Machine-learning estimates (not calculations):

Within ML-r²SCAN, LaIn2F9 (Cmcm, orthorhombic) is found to have a r2SCAN-BTE orientationally averaged lattice thermal conductivity at 300 K in the isotopically pure limit of 1.71 W/m·K.
TiSi7Pd2O20 (I2_13, cubic) (calculated at 300 K) was studied in ML-r²SCAN, where its isotopically pure lattice thermal conductivity equals 2.48 W/m·K.
Within ML-r²SCAN, Sr3MgPt2S9 (Cm) (at 300 K) is found to have an isotopically pure lattice thermal conductivity of 0.93 W/m·K.
SrBi2O4 (C2/m, monoclinic) was studied in ML-r2SCAN+rVV10, where its r2SCAN-BTE orientationally averaged lattice thermal conductivity at 300 K in the isotopically pure limit equals 3.15 W/m·K.
MnAl4Zn4WS14 (Pc, monoclinic) (temperature: 300) was studied in ML-r²SCAN, where its r2SCAN-BTE orientationally averaged lattice thermal conductivity at 300 K in the isotopically pure limit equals 5.7 W/m·K.
Within ML-r²SCAN, C8H6CuN3 (P2_1/c, monoclinic) is found to have a r2SCAN-BTE orientationally averaged lattice thermal conductivity at 300 K in the isotopically pure limit of 1.32 W/m·K.
C4H5ErN2O7S (P2_1/c, monoclinic) (calculated at 300 K) was studied in ML-r²SCAN, where its isotopically pure lattice thermal conductivity equals 1.48 W/m·K.
In2MnO3F (P4/nmm, tetragonal) (calculated at 300 K) was studied in ML-r2SCAN+U, where its isotopically pure lattice thermal conductivity equals 3.6 W/m·K.
Be2Bi2O5 (Pna2_1, orthorhombic) (temperature: 300) was studied in ML-r²SCAN, where its r2SCAN-BTE orientationally averaged lattice thermal conductivity at 300 K in the isotopically pure limit equals 2.22 W/m·K.
TlAsO3 (R-3, rhombohedral) (temperature: 300) was studied in ML-r²SCAN, where its r2SCAN-BTE orientationally averaged lattice thermal conductivity at 300 K in the isotopically pure limit equals 3.4 W/m·K.
Within ML-r2SCAN+rVV10, Ag6TaNbS8 (P-4m2) (at 300 K) is found to have an isotopically pure lattice thermal conductivity of 1.53 W/m·K.
Within ML-r2SCAN+rVV10, ordered Sr0.75Ca0.25Se (P4/mmm, tetragonal) (calculated at 300 K) is found to have an isotopically pure lattice thermal conductivity of 9.6 W/m·K.
Within ML-r2SCAN+rVV10, Ca6DyTa3Te3Se9 (P6_322, hexagonal) is found to have a r2SCAN-BTE orientationally averaged lattice thermal conductivity at 300 K in the isotopically pure limit of 2.40 W/m·K.
Within ML-r²SCAN, SrRh2F8 (C2/m, monoclinic) is found to have a r2SCAN-BTE orientationally averaged lattice thermal conductivity at 300 K in the isotopically pure limit of 2.06 W/m·K.
Within ML-r²SCAN, SrB2C2 (I4/mcm) (at 300 K) is found to have an isotopically pure lattice thermal conductivity of 39 W/m·K.
Tl2SnF6 (P-3m1) (at 300 K) was studied in ML-r²SCAN, where its isotopically pure lattice thermal conductivity equals 0.57 W/m·K.
KRbV2Zn4H2O11 (I4/m) (at 300 K) was studied in ML-r²SCAN, where its isotopically pure lattice thermal conductivity equals 1.11 W/m·K.
SrIr2SnO6 (R3) (at 300 K) was studied in ML-r2SCAN+U, where its isotopically pure lattice thermal conductivity equals 10.9 W/m·K.
Within ML-r²SCAN, Sr5P8 (C2/m, monoclinic) (calculated at 300 K) is found to have an isotopically pure lattice thermal conductivity of 2.82 W/m·K.
Within ML-r2SCAN+rVV10, CaAgInSe3 (Cm) (at 300 K) is found to have an isotopically pure lattice thermal conductivity of 0.67 W/m·K.
Within ML-r²SCAN, Ba3SnTe4 (R-3m) (temperature: 300) is found to have a r2SCAN-BTE orientationally averaged lattice thermal conductivity at 300 K in the isotopically pure limit of 0.94 W/m·K.
Within ML-r²SCAN, LiB6C (Cmce, orthorhombic) (calculated at 300 K) is found to have an isotopically pure lattice thermal conductivity of 44 W/m·K.
GdAlTiO5 (P-1, triclinic) (calculated at 300 K) was studied in ML-r2SCAN+U, where its isotopically pure lattice thermal conductivity equals 5.1 W/m·K.
Within ML-r2SCAN+U, Mn3Al2Ti3O12 (Ia-3d, cubic) (calculated at 300 K) is found to have an isotopically pure lattice thermal conductivity of 2.47 W/m·K.
Within ML-r²SCAN, CuAs3Au2O6 (Amm2, orthorhombic) (temperature: 300) is found to have a r2SCAN-BTE orientationally averaged lattice thermal conductivity at 300 K in the isotopically pure limit of 1.98 W/m·K.
Within ML-r²SCAN, Ga2Sn2O5 (P2/c, monoclinic) (temperature: 300) is found to have a r2SCAN-BTE orientationally averaged lattice thermal conductivity at 300 K in the isotopically pure limit of 2.87 W/m·K.
Within ML-r2SCAN+rVV10, LiBiSe2 (R-3m, rhombohedral) (calculated at 300 K) is found to have an isotopically pure lattice thermal conductivity of 1.23 W/m·K.
Cs3SiS3 (C2/m, monoclinic) (calculated at 300 K) was studied in ML-r2SCAN+rVV10, where its isotopically pure lattice thermal conductivity equals 0.56 W/m·K.
Within ML-r²SCAN, Ag2CdSnSe2S2 (C2, monoclinic) (calculated at 300 K) is found to have an isotopically pure lattice thermal conductivity of 0.49 W/m·K.
BaTi4O9 (P-6c2) (at 300 K) was studied in ML-r²SCAN, where its isotopically pure lattice thermal conductivity equals 2.39 W/m·K.
Within ML-r²SCAN, CsYCdSe3 (Cmcm, orthorhombic) is found to have a r2SCAN-BTE orientationally averaged lattice thermal conductivity at 300 K in the isotopically pure limit of 1.20 W/m·K.
Within ML-r²SCAN, K2MgSiS4 (Pmn2_1, orthorhombic) (calculated at 300 K) is found to have an isotopically pure lattice thermal conductivity of 1.21 W/m·K.